Estimates, from a fitted model

# ML-estimated lattice constant a [ångströms]; ML-estimated volume modulus [GPa]; ML-estimated Young's modulus [GPa]; ML-estimated Debye θ [K]; ML-estimated highest phonon frequency [cm-1]
Ba2CuSe0.54W0.46O6 [I4/m, No. 87] 6.047 100 124 342 842
KTiCl6 [R-3, No. 148] 8.35 13 19.1 191 373
CrBi [Fm-3m, No. 225] 4.397 58 73 196 191
Li2MgC4N4 [R-3c, No. 167] 8.89 22 19.2 250 2079
CsBr0.85I0.15 [Pm-3m, No. 221] 4.674 15 20.3 142 84.0
Eu0.801Ba0.089Fe4Sb12.02 [Im-3, No. 204] 9.66 90 125 283 252
IrRhO [P4/nmm, No. 129] 3.162 260 192 315 537
NdRu4Se12 [Im-3, No. 204] 9.00 100 124 289 280
MnAs3H4S6Sb [R3, No. 146] 9.78 22 27.4 204 1339
TiCu2S4 [I-42m, No. 121] 7.68 58 59 291 425
YPd13 [Fm-3c] 7.65 180 142 277 225
KCoAsS0.15O3.85 [R-3, No. 148] 8.51 50 60 331 926
Al3GaSe2 [P63/mmc] 4.912 52 70 293 370
Ba6Cr25S27 [Pm-3m, No. 221] 7.14 62 85 319 365
Li9N1.39S2.61 [Pm-3m, No. 221] 4.421 47 92 616 596
NO2PrSi [P6_3/mcm, No. 193] 7.61 110 155 463 1067
CsLiBeS2 [I4/mmm, No. 139] 4.432 33 52 302 599
K2RhC2 [P-3m1, No. 164] 5.133 35 41.7 249 1897
BiNO4 [I4_1/a, No. 88] 5.590 67 58 248 1378
LuOBr0.46I0.54 [P4/nmm] 3.870 42 64 204 564
CePt3S4 [Pm-3n, No. 223] 6.50 130 107 251 376
IrPS [P4/nmm, No. 129] 5.513 210 322 447 508
Ba0.3Sr1.7ZnWO6 [I4/m, No. 87] 5.771 140 139 357 847
Ni2SbAu2 [P6_3/mmc, No. 194] 3.989 140 102 205 230
Sr4NaAuO8 [I4/mmm, No. 139] 6.59 90 108 360 686
O4FeSi3 [P6_3/mcm, No. 193] 7.64 100 154 588 917
La3YBi5 [P6_3/mcm, No. 193] 10.22 59 68 172 151
Ta0.99W0.01 [Im-3m, No. 229] 3.507 200 182 254 171
BaGe9P5 [P6_3/mmc, No. 194] 7.73 55 91 328 354
La3NiInSe7 [P6_3, No. 173] 10.71 52 65 221 259
Sr2ZrSe2S2 [I4/mmm, No. 139] 4.823 61 72 260 347
BaNi2H2C [I4/mmm, No. 139] 4.104 74 90 319 1512